ML-r2SCAN+rVV10 gives Sn2CuAs3 in Cc (remark: without LO-TO splitting) an ω_max(Γ) of 247 cm-1. ML-r2SCAN meta-GGA gives LiHf3N4 in P63/mmc (remark: without LO-TO splitting) an ω_max(Γ) of 644 cm-1. ML-r2SCAN+rVV10 predicts that Ag2PbBeS4 in I-4 (remark: without LO-TO splitting) has an ω_max(Γ) of 508 cm-1. ML-r2SCAN meta-GGA gives In2Pb2SrO8 in P21/m (remark: without LO-TO splitting) an ω_max(Γ) of 604 cm-1. ML-r2SCAN meta-GGA predicts that ScAgS2 in Fd-3m (remark: without LO-TO splitting) has an ω_max(Γ) of 329 cm-1. ML-r2SCAN+rVV10 predicts that AuPbNaS2 in P2/c (remark: without LO-TO splitting) has an ω_max(Γ) of 325 cm-1. ML-r2SCAN+rVV10 gives Mn2Mg3Sr7P8 in P213 (remark: without LO-TO splitting) an ω_max(Γ) of 352 cm-1. ML-r2SCAN+rVV10 gives Ca2B6O11 in P-1 (remark: without LO-TO splitting) an ω_max(Γ) of 1532 cm-1.